Neural-network predictions for real and hypothetical materials (not simulated directly):

monoclinic HoGe2Bi2PtAu in C2/m was studied in ML-r2SCAN (remark: 4f levels left out), where its predicted band gap with spin-orbit coupling equals 0.00 eV.
Within ML-r2SCAN, orthorhombic Cr3Al3MnTa2Sb in P222 is found to have a states at Fermi level with spin-orbit coupling of 0.370 per eV per atom.
monoclinic ZnY6Se5 in C2/m was studied in ML-r2SCAN (remark: probably metallic, and in good metals electrons carry most of the heat), where its minimum lattice thermal conductivity equals 0.704 W/(m K).
monoclinic Pd8TeP2 in C2/m was studied in ML-r2SCAN, where its interband ε2 (0.5 eV) equals 70.
monoclinic GdYSr2O6 in P2_1/c was studied in ML-r2SCAN, where its transverse sound speed equals 3.13 km/s.
triclinic CdZnPdAs2O10 in P-1 was studied in ML-r²SCAN+U, where its predicted least direct gap slope with log volume equals -1.01 eV.
a film of Zr5Ge3 (10-10) (P6_3/mcm) on Ca3AsN (100) (Pnma) was studied in ML-r²SCAN+rVV10 with HSE06 band edges (remark: this method failed a lab check), where its hole barrier equals 1.01 eV.
Within ML-r²SCAN+rVV10 with HSE06 band edges, P21/c MoO2(10-1) on Fm-3m LiF(100) (remark: this method failed a lab check) is found to have a hole barrier of 4.63 eV.
Within ML-r2SCAN, the point defect v_{Rh}^× in orthorhombic RhNi in Pnma (Rh-rich) is found to have a unrelaxed formation energy of 1.74 eV.
Within ML-r2SCAN, cubic In2Zn5Sr3O11 in F-43m is found to have a vibrational free energy (50 K) of 54.2 meV/atom.
orthorhombic AlBaF5 in Pbcm was studied in ML-r²SCAN shifted to the HSE06 gap + spin-orbit coupling, where its efficiency of an ideal solar cell 0.5 μm thick by direct absorption equals 0.0 %.
Ca2ZnSe3 in P-3m1 (at 300 K) was studied in ML-r2SCAN, where its isochoric heat capacity equals 1.65 MJ/(m³ K).
tetragonal NbNa2FrS4 in I-42m (at 300 K) was studied in ML-r²SCAN+rVV10, where its median speed (heat carriers) equals 1.58 km/s.
orthorhombic Pr2SiO4Se in Pbcm was studied in ML-r²SCAN shifted to the HSE06 gap, where its refractive index at 589 nm (along c) equals 2.26.
tetragonal Al4AgFe2Rh in P4/mmm was studied in ML-r2SCAN, where its cohesive energy equals 4.38 eV/atom.
Within ML-r²SCAN+rVV10, monoclinic Co2Se3Sb in C2/m is found to have a lowest plasma frequency of 1.26 eV.
trigonal TaZr8YN10 in P-3m1 was studied in ML-r2SCAN, where its states at the Fermi level equals 0.314 per eV per atom.
Within ML-r²SCAN with HSE06 band edges, the point defect S_{Tl} in orthorhombic AuTlS in Cmce (in the growth that favours it most) (remark: further charges may be stable) is found to have a formation energy with Fermi level at valence band top (charge +1) of 1.47 eV.
a film of Ag4SiO4 (111) (P4_2/n) on CdSe (110) (F-43m) was studied in ML-r²SCAN+rVV10, where its interface dipole equals -0.10 eV.
Within ML-r²SCAN + spin-orbit coupling, monoclinic SnY2Te4 in C2/m is found to have a valence spin splitting of 0.00 meV.
orthorhombic Mo3O in Pmmn was studied in ML-r2SCAN, where its density equals 9.5 g/cm³.
monoclinic Sc5RbSe8 in C2/m was studied in ML-r2SCAN, where its highest phonon frequency equals 329 cm-1.
monoclinic GeB2S4 in P2_1/c was studied in ML-r2SCAN, where its minimum lattice thermal conductivity equals 0.84 W/(m K).
hexagonal AlAg2Mn3Y3 in P-62m was studied in ML-r2SCAN, where its sunlight absorbed by an opaque piece equals 42.3 %.
Within ML-r2SCAN, Sr7Np3B4W6Se3O37 in P-1 is found to have a cohesive energy of 6.24 eV/atom.
hexagonal IrCo3 in P6_3/mmc was studied in ML-r2SCAN, where its elastic constant (C13) equals 148 GPa.
Within ML-r²SCAN, against HSE06's band edges, the point defect B_{Si} in orthorhombic CdAg2SiS4 in Pna2_1 is found to have a defect's deepest level, from the nearer band edge of 0.485 eV.
Within ML-r2SCAN, rhombohedral W3Ga2Er3C3 in R-3 is found to have a states at Fermi level of 0.415 per eV per atom.
Within ML-r²SCAN shifted to the HSE06 gap, monoclinic NbCa2Li3N4 in C2/c is found to have a predicted onset above band gap of 0.226 eV.
monoclinic Mo2SrAs2 in Cm was studied in ML-r2SCAN, where its interband ε2 (1.5 eV) equals 11.0.
monoclinic Co2Sr2Ge4Se3S9 in Pm was studied in ML-r²SCAN+U+rVV10, where its largest atomic moment equals 2.36 μB.
Within ML-r²SCAN+rVV10, tetragonal Bi4Ti3ZnSr2 in P-4m2 is found to have a reflectance (650 nm) of 43.6 %.